Learned estimates of DFT results for possibly hypothetical materials (not first-principles results):

CsCe₂In₃TeSe₅ (Cmcm, orthorhombic) / ML-r2SCAN+rVV10 / B_0: 30.3 GPa
Pr6N3S4Br (Pnma) / ML-r2SCAN (remark: 4f levels left out) / estimated band gap E_g: 1.57 eV
boron oxyfluoride (BOF) (P4/nmm, tetragonal), (001) facet, from the bulk band edges / ML-r2SCAN / E_vac − E_VBM: 9.38 eV
CaTiCr₄Mo₄ (Immm, orthorhombic) / ML-r2SCAN / ρ(300 K): 49 μΩ cm
Na₂ZnF₄ (010) (Cmmm, orthorhombic) / ML-r2SCAN / E_vac − E_VBM: 7.14 eV
Co₃Cr₅ (Pmm2, orthorhombic) / ML-r2SCAN / B_0: 137 GPa
AlGaN₂(0001) covered by YGa / ML-r2SCAN with HSE06 band edges (remark: this method failed a lab check) / electron barrier height: 1.04 eV
Fddd TiGe2(001) on Ibam SiSe2(010) / ML-r2SCAN+rVV10 (remark: this method failed a lab check) / W_sep: 0.44 J/m2
Mg₃GaSn₃Pd₁₄Au (Pmmm, orthorhombic) / ML-r2SCAN / G-modulus: 51 GPa
CaIn₃Ga₂ (P6₃/mmc, hexagonal) / ML-r2SCAN / Drude plasma energy ħΩ_p: 6.08 eV
Mo2Ru3N (P63/mmc), (0001) surface / an ML model of the study of adsorption in HSE06 (starting from r2SCAN's structures) / adsorption energy E_ads of Cl at the HSE06 level: -1.35 eV
Ga₀.₁₂₅In₀.₈₇₅P/In₀.₃₇₅Al₀.₅₆₂₅Ga₀.₀₆₂₅As on a (001) InP substrate / ML-HSE06 + SOC (remark: this method failed a lab check) / E_c(In₀.₃₇₅Al₀.₅₆₂₅Ga₀.₀₆₂₅As) - E_c(In₀.₈₇₅Ga₀.₁₂₅P): 0.29 eV